Neural-network predictions for real and hypothetical materials (not calculations)

Compound  Symmetry  Case  Theory  Remark  Result
interface of SrSn₀.₂₅Hf₀.₇₅O₃ with KNbO₃ on NdScO₃(001)  -  -  an ML model of a dielectric-dependent hybrid + spin-orbit coupling  this method failed a lab check  valence band offset Ev(SrHf₀.₇₅Sn₀.₂₅O₃) − Ev(KNbO₃) -0.61 eV
monoclinic ScGaAl₂S₆(010) surface  C2/c  -  ML-r2SCAN+rVV10  -  specific surface energy 0.54 J/m²
monoclinic Be₃Si₂As₄  C2/c  pair of As_Si and Si_As antisite defects, charge: 0  ML-r2SCAN+rVV10  -  ΔE for site exchange of a nearby atom pair 1.35 eV
ilmenite-type CaSnO₃  -  O vacancy  ML-DD-RSH-CAM  further charges may be stable  (1+/0) defect level above the top of the valence band 4.07 eV
hexagonal K₃TbSi₂O₇  P6₃/mcm  -  ML-DFT (r2SCAN)  4f levels left out  estimated band-gap energy 4.30 eV
monoclinic Ba₃SrRu₂O₉  C2/c  -  ML-r2SCANh  -  static dielectric constant κ 22.5
HfO₂-Nb₂O₅-SiO₂ glass (molar ratio 43.4:20.5:36.1)  -  -  ML-r2SCAN+rVV10  a learned potential made the glass  mass density (ρ) 5.24 g cm⁻³
Fe7As6  P-1  (001) surface  ML-RPBE  -  DFT-RPBE adsorption energy E_ads of N 0.54 eV
cubic GaSn₃I₅Cl₄  P2₁3  -  ML-DFT (r2SCAN)  -  ion-clamped dielectric constant (r²SCAN) 4.63
Mg2CaCdS4  I-42m  -  ML-DFT (r2SCAN)  -  static dielectric constant κ 7.2
triclinic CaMgCd₂Si₄N₈  P1̄  -  ML-DD-RSH-CAM with spin-orbit coupling  -  estimated band-gap energy 4.24 eV
SrAu2Cu2  Fm-3m  (110) surface  ML-DFT (r2SCAN)  -  E_vac − EF 3.46 eV
RhPb/Si(001) Schottky contact, with Bi segregation  -  -  ML-r2SCAN with HSE06 band edges  this method failed a lab check  ΦBn 0.53 eV
SnO₂-Al₂O₃ glass (molar ratio 75.8:24.2)  -  -  ML-DFT (r2SCAN)  a learned potential made the glass  zero-frequency dielectric constant 12.7
cubic CuGa₅₃  F4̄3m  -  ML-DFT (r2SCAN)  -  rigidity modulus 28.6 GPa
orthorhombic TlMgAsO₄·6H₂O  Pmn2₁  -  ML-hybrid DFT (HSE06)  -  estimated band-gap energy 5.94 eV